{"compound": "Ag3RuI2Cl6", "space_group": "C2/m", "method": "ML-r²SCAN+rVV10", "real part ε1 of the complex permittivity for 633 nm light": 2.6}
{"compound": "Al4Sn4Pd3Rh2", "space_group": "Pma2", "method": "ML-DFT (r2SCAN)", "real part ε1 of the complex permittivity for 633 nm light": 1.1}
{"compound": "SrAu2ScAl", "space_group": "I-4m2", "method": "ML-DFT (r2SCAN)", "real part ε1 of the complex permittivity for 633 nm light": -4.3}
{"compound": "Ta2CSe", "space_group": "P3m1", "method": "ML-DFT (r2SCAN)", "real part ε1 of the complex permittivity for 633 nm light": -0.8}
{"compound": "Pd5Ge4Ga4", "space_group": "I4/m", "method": "ML-DFT (r2SCAN)", "real part ε1 of the complex permittivity for 633 nm light": -9.0}
{"compound": "Cu2Mo2As6Pd9", "space_group": "P-3m1", "method": "ML-DFT (r2SCAN)", "real part ε1 of the complex permittivity for 633 nm light": -2.5}
{"compound": "Na6Sr5Ge3F5", "space_group": "I4/mcm", "method": "ML-DFT (r2SCAN)", "real part ε1 of the complex permittivity for 633 nm light": 7.8}
{"compound": "TaCo2Cu", "space_group": "P4/mmm", "method": "ML-DFT (r2SCAN)", "real part ε1 of the complex permittivity for 633 nm light": 10.2}
{"compound": "Sc6AsP2Se3", "space_group": "C2/m", "method": "ML-DFT (r2SCAN)", "real part ε1 of the complex permittivity for 633 nm light": 5.6}
{"compound": "YTi2CoIr", "space_group": "I4mm", "method": "ML-DFT (r2SCAN)", "real part ε1 of the complex permittivity for 633 nm light": 4.7}
{"compound": "Ca4InGeAs2", "space_group": "Amm2", "method": "ML-r²SCAN+rVV10", "real part ε1 of the complex permittivity for 633 nm light": 6.8}
{"compound": "La7Nb16Ga14W", "space_group": "Pm", "method": "ML-DFT (r2SCAN)", "real part ε1 of the complex permittivity for 633 nm light": 2.5}
{"compound": "Sc2CoAuAl4", "space_group": "Amm2", "method": "ML-DFT (r2SCAN)", "real part ε1 of the complex permittivity for 633 nm light": -0.3}
{"compound": "Ba2Ta6Pd3", "space_group": "P-62m", "method": "ML-DFT (r2SCAN)", "real part ε1 of the complex permittivity for 633 nm light": -0.1}
{"compound": "BaCo2Ga6Ti3", "space_group": "P6/mmm", "method": "ML-DFT (r2SCAN)", "real part ε1 of the complex permittivity for 633 nm light": 4.8}
{"compound": "MgZnMn4S8", "space_group": "I-4m2", "method": "ML-DFT (r2SCAN)", "real part ε1 of the complex permittivity for 633 nm light": 4.8}